Ni(001) deposited on Ti-terminated Ti₃SiC₂(0001); ML-r2SCAN+rVV10 (remark: this method failed a lab check); reversible work per unit area to separate the interface into two free surfaces 5.5 J/m2
Nb(110) on W-ended WC(0001) (tungsten carbide structure); ML-r2SCAN+rVV10 (remark: this method failed a lab check); reversible work per unit area to separate the interface into two free surfaces 5.2 J/m2
TiAl(101) deposited on Y₂Si₂O₇(111); ML-r2SCAN+rVV10 (remark: this method failed a lab check); reversible work per unit area to separate the interface into two free surfaces 1.3 J/m2
Zn(0001) deposited on CaF₂(110); ML-r2SCAN+rVV10 (remark: this method failed a lab check); reversible work per unit area to separate the interface into two free surfaces 0.4 J/m2
AgMg(110) deposited on MoO₂(010); ML-r2SCAN+rVV10 (remark: this method failed a lab check); reversible work per unit area to separate the interface into two free surfaces 1.6 J/m2
Sb(0001) deposited on KCl(110); ML-r2SCAN+rVV10 (remark: this method failed a lab check); reversible work per unit area to separate the interface into two free surfaces 0.2 J/m2
Sc(0001) on Ti-ended Ti2GaC(0001) (211 MAX structure); ML-r2SCAN+rVV10 (remark: this method failed a lab check); reversible work per unit area to separate the interface into two free surfaces 3.5 J/m2
Pt(001) on S-ended Ti2SC(0001) (211 MAX structure); ML-r2SCAN+rVV10 (remark: this method failed a lab check); reversible work per unit area to separate the interface into two free surfaces 2.4 J/m2
Sr(001) deposited on Zr-terminated SrZrO₃(101); ML-r2SCAN+rVV10 (remark: this method failed a lab check); reversible work per unit area to separate the interface into two free surfaces 1.3 J/m2
Sn(100) deposited on Ca-terminated CaZrO₃(010); ML-r2SCAN+rVV10 (remark: this method failed a lab check); reversible work per unit area to separate the interface into two free surfaces 0.7 J/m2
Zn(0001) on Ta-ended Ta2B(001) (CuAl2 structure); ML-r2SCAN+rVV10 (remark: this method failed a lab check); reversible work per unit area to separate the interface into two free surfaces 3.4 J/m2
Au(001) deposited on Mo₅Si₃(101); ML-r2SCAN+rVV10 (remark: this method failed a lab check); reversible work per unit area to separate the interface into two free surfaces 3.0 J/m2
TiN(001) deposited on TiSi(001); ML-r2SCAN+rVV10 (remark: this method failed a lab check); reversible work per unit area to separate the interface into two free surfaces 1.7 J/m2
Tl(0001) deposited on Sc₂Si₂O₇(110); ML-r2SCAN+rVV10 (remark: this method failed a lab check); reversible work per unit area to separate the interface into two free surfaces 0.4 J/m2
Mg(0001) deposited on N-terminated Ta₂N(0001); ML-r2SCAN+rVV10 (remark: this method failed a lab check); reversible work per unit area to separate the interface into two free surfaces 2.2 J/m2
Os(0001) deposited on NaF(001); ML-r2SCAN+rVV10 (remark: this method failed a lab check); reversible work per unit area to separate the interface into two free surfaces 0.4 J/m2
CoAl(110) deposited on YSi(111); ML-r2SCAN+rVV10 (remark: this method failed a lab check); reversible work per unit area to separate the interface into two free surfaces 2.7 J/m2
Mo(110) deposited on Pt-terminated PtCoO₂(0001); ML-r2SCAN+rVV10 (remark: this method failed a lab check); reversible work per unit area to separate the interface into two free surfaces 6.3 J/m2
Sb(0001) deposited on SnO2-terminated BaSnO₃(001); ML-r2SCAN+rVV10 (remark: this method failed a lab check); reversible work per unit area to separate the interface into two free surfaces 0.6 J/m2
K(110) deposited on Ti-terminated Ti₅Si₃(101̄1); ML-r2SCAN+rVV10 (remark: this method failed a lab check); reversible work per unit area to separate the interface into two free surfaces 1.0 J/m2
Re(0001) deposited on Ti-terminated Ti₅Si₃(101̄1); ML-r2SCAN+rVV10 (remark: this method failed a lab check); reversible work per unit area to separate the interface into two free surfaces 4.4 J/m2
Sc(0001) deposited on polar orthorhombic hafnia-type ZrO₂(100); ML-r2SCAN+rVV10 (remark: this method failed a lab check); reversible work per unit area to separate the interface into two free surfaces 2.8 J/m2
TiN(001) deposited on B-terminated NbB₂(0001); ML-r2SCAN+rVV10 (remark: this method failed a lab check); reversible work per unit area to separate the interface into two free surfaces 2.3 J/m2
Os(0001) deposited on Pd₂Si(0001); ML-r2SCAN+rVV10 (remark: this method failed a lab check); reversible work per unit area to separate the interface into two free surfaces 3.7 J/m2